README: all listed values are machine-learned estimates of what the stated method would give and should not be cited as calculations or measurements. Some random noise has been added.

Note on V_O-Co_i in monoclinic InGaZnO4 (No. 10, chemically ordered alloy): complex binding energy (positive means attraction) for neutral pair from neutral constituents with estimated HSE06 is about 0.33 eV.
Question: For Cu on B's site next to Y on B's site in hexagonal BN, what is the binding energy of the complex (positive = bound) for neutral defects in estimated HSE06? Answer: 1.39 eV.
For Mn_i–B_i in corundum (aluminium oxide), the binding energy (positive if they attract) (between neutral defects) expected from estimated HSE06 is about 2.4 eV.
Going by estimated HSE06, the complex binding energy (isolated defects minus complex) for neutral defects for the complex formed by interstitial hafnium and a sodium-for-indium substitution (Hf$_{\mathrm{i}}$–Na$_{\mathrm{In}}$) in bixbyite diindium trioxide (Ia-3, No. 206) should be 5.9 eV.
Note that the estimated HSE06 pairing energy (energy cost of separating the pair) for neutral pair from neutral constituents for C incorporated on the Zn sublattice neighboring Ni incorporated on the Zn sublattice in zinc-blende ZnS (F-43m) is 1.6 eV.
Estimated association energy for neutral pair from neutral constituents (positive = bound) for magnesium replacing tungsten paired with niobium replacing tungsten in 2H-WSe2 (estimated HSE06): 0.7 eV.
System: the complex formed by nickel at the zinc position and a manganese interstitial defect in zinc telluride (No. 216); functional: estimated HSE06; binding energy (positive if they attract) (between neutral defects): 1.4 eV.
The estimated HSE06 number for the pairing energy (positive means attraction) for neutral defects of a complex of Se substituting for O and the Ta interstitial in rutile titanium dioxide (P4₂/mnm) is about 0.1 eV.
In the case of the Au_i–Na_i pair in cubic CaF2, the binding energy Eb for neutral defects (isolated defects minus complex) from estimated HSE06 is 4.6 eV.
The estimated HSE06 prediction for the association energy for neutral defects (positive = bound) of the sodium-ruthenium pair (Naᵢ–Ruᵢ) in zinc oxide is 1.1 eV.
We consider the bismuth-phosphorus pair (Bi$_{\mathrm{Mg}}$–P$_{\mathrm{Mg}}$) in B1 MgO, for which the estimated HSE06 E$_{b}$ (energy cost of separating the pair) for neutral defects is 1.73 eV.
With exchange and correlation described by estimated HSE06, the binding energy Eb (neutral pair from neutral constituents, positive if bound) for Si on Ga's site next to interstitial Pd in zinc-blende GaP (F-43m) is about 0.4 eV.
In this work, the binding energy (positive if they attract) (between neutral defects) for P on O's site next to interstitial Co in MgO (Fm-3m) at the estimated HSE06 level is 5.65 eV.
For WS2 monolayer in which a vacancy left by a missing W atom has captured an adsorbed tantalum atom (remark: all defects neutral), the defect-defect binding energy at the estimated HSE06 level of theory is 7.12 eV.
Q: What is the estimated HSE06 binding energy (neutral defects, energy released on pairing) for a complex of Re on the Ga site and Ba on the Ga site in GaN (gallium nitride)? A: about 1.4 eV.
Evaluating the binding energy (positive if they attract) (between neutral defects) for the As-B pair (As_N–B_i) in alpha-gallium(III) nitride with estimated HSE06 gives about 0.27 eV.
The binding energy of the complex for neutral pair from neutral constituents (energy released on pairing) for a Wᵢ-Br_O pair in bixbyite indium sesquioxide, according to estimated HSE06, is about -0.9 eV.
In estimated HSE06, the Eb (neutral defects, positive if bound) associated with the Sc_Ge–Sr_Ge pair in α-quartz GeO2 is 1.59 eV.
